amorphous 67.3In2O3·23MgO·9.7Al2O3 / ML-r2SCAN+rVV10 (remark: a learned potential made the glass) / E_form: -2.05 eV/atom
amorphous 72.9ZnO·22.9SnO2·4.2B2O3 / ML-r2SCAN+rVV10 (remark: a learned potential made the glass) / E_form: -1.70 eV/atom
amorphous Si0.94Al0.06O1.177N0.529 / ML-r2SCAN+rVV10 (remark: a learned potential made the glass) / E_form: -2.28 eV/atom
amorphous 73.4TeO2·26.6Ta2O5 / ML-r2SCAN+rVV10 (remark: a learned potential made the glass) / E_form: -1.97 eV/atom
amorphous Fe19Si22C30H29 (density 2.450 g/cm³) / ML-r2SCAN+rVV10 (remark: a learned potential made the glass) / E_form: 0.16 eV/atom
amorphous Co71Ca4P19C6 / ML-DFT (r2SCAN) (remark: a learned potential made the glass) / E_form: -0.09 eV/atom
amorphous Ca51Si41Mg8 oxide / ML-r2SCAN+rVV10 (remark: a learned potential made the glass) / E_form: -3.22 eV/atom
amorphous 43.6Ta2O5·33.1GeO2·16.5SnO2·6.8In2O3 / ML-r2SCAN+rVV10 (remark: a learned potential made the glass) / E_form: -2.55 eV/atom
amorphous Ge10Te59Se31 / ML-r2SCAN+rVV10 (remark: a learned potential made the glass) / E_form: 0.04 eV/atom
amorphous 52.5SiO2·35.8HfO2·11.7Al2O3 / ML-r2SCAN+rVV10 (remark: a learned potential made the glass) / E_form: -3.22 eV/atom
amorphous Ge16Te61S23 / ML-r2SCAN+rVV10 (remark: a learned potential made the glass) / E_form: 0.00 eV/atom
amorphous C48Si52 at 1.716 g/cm³ / ML-r2SCAN+rVV10 (remark: a learned potential made the glass) / E_form: 0.41 eV/atom
amorphous Ca50Hf22B18Nb10 / ML-DFT (r2SCAN) (remark: a learned potential made the glass) / E_form: 0.10 eV/atom
amorphous As17Se40S43 / ML-r2SCAN+rVV10 (remark: a learned potential made the glass) / E_form: 0.06 eV/atom
amorphous 78HfO2·11Ta2O5·7.9La2O3·3Sc2O3 / ML-r2SCAN+rVV10 (remark: a learned potential made the glass) / E_form: -3.63 eV/atom
amorphous Fe40Nb39Sc21 / ML-DFT (r2SCAN) (remark: a learned potential made the glass) / E_form: 0.18 eV/atom